# Properties predicted by machine learning for possibly hypothetical materials

P63/mmc Nd(0001) on Pnma SnS(100) by ML-r2SCAN+rVV10 (remark: this method failed a lab check) → work of separation 2.14 J/m²
cubic InP (110)/cubic CoSi (100) interface by ML-r2SCAN+rVV10 (remark: this method failed a lab check) → work of separation 1.63 J/m²